Estimated by a model fitted to DFT

When the trigonal PtSe$_{2}$(0001)/tetragonal Ta$_{3}$B$_{2}$(110) interface is calculated with surrogate r2SCAN+rVV10, the work of separation (WoS) is 2.3 J/m2.
When the hexagonal Pt$_{2}$Si$_{3}$(0001)/cubic TiW(111) [bcc (111)] interface is calculated with surrogate r2SCAN+rVV10, the work of separation (WoS) is 4.9 J/m2.
We ran surrogate r2SCAN+rVV10 on the TiAl3-type NbGa$_{3}$(001)/cubic CoAl$_{2}$O$_{4}$(100) interface (remark: this method failed a lab check: work of separation) and found that its work of separation (WoS) is 1.4 J/m2.
We ran surrogate r2SCAN+rVV10 on the hexagonal YCu$_{5}$(0001)/tetragonal Nb$_{5}$Si$_{3}$(110) interface and found that its work of separation (WoS) is 3.5 J/m2.
We ran surrogate r2SCAN+rVV10 on the MgCu2-type HfMo$_{2}$(111)/tetragonal CdAs$_{2}$(100) interface (remark: this method failed a lab check: work of separation) and found that its work of separation (WoS) is 3.3 J/m2.
When the AlB2-type ThNi$_{2}$(10$\bar{1}$0)/hexagonal WC(10$\bar{1}$0) interface is calculated with surrogate r2SCAN+rVV10, the work of separation (WoS) is 4.5 J/m2.
When the B2 TmTl(100)/B2 TbZn(100) interface is calculated with surrogate r2SCAN+rVV10, the work of separation (WoS) is 3.5 J/m2.
When the tetragonal NbTe$_{4}$(110)/hexagonal Zn(0001) interface is calculated with surrogate r2SCAN+rVV10, the work of separation (WoS) is 0.5 J/m2.
When Pm-3m LaPd3(111) on Pnma SrZnO2(001) is calculated with surrogate r2SCAN+rVV10 (remark: this method failed a lab check: work of separation), the work of separation (WoS) is 1.5 J/m2.
We ran surrogate r2SCAN+rVV10 on I4/mcm CuAl2(211) on I4122 CdAs2(110) (remark: this method failed a lab check: work of separation) and found that its work of separation (WoS) is 1.2 J/m2.
When Fd-3m MgSc2S4(100) on Ibam SiS2(110) is calculated with surrogate r2SCAN+rVV10, the work of separation (WoS) is 0.2 J/m2.
We ran surrogate r2SCAN+rVV10 on Ti(0001)/rock salt-type SrO(001) (remark: this method failed a lab check: a work of adhesion's change between two substrates) and found that its interfacial cleavage energy is 1.5 J/m2.
We ran surrogate r2SCAN+rVV10 on the rhombohedral NaLuS$_{2}$(10$\bar{1}$4)/orthorhombic perovskite NdScO$_{3}$(101) interface and found that its work of separation (WoS) is 1.4 J/m2.
We ran surrogate r2SCAN+rVV10 on P4/nmm HfSiS(001) on P63/mmc Lu(10-10) and found that its work of separation (WoS) is 2 J/m2.
When the L12 ScRh$_{3}$(111)/hexagonal Mo$_{2}$GaC(0001) interface is calculated with surrogate r2SCAN+rVV10, the work of separation (WoS) is 5.1 J/m2.
We ran surrogate r2SCAN+rVV10 on P-3m1 Ag2F(10-10) on Pnma ZrGe(001) and found that its work of separation (WoS) is 2.1 J/m2.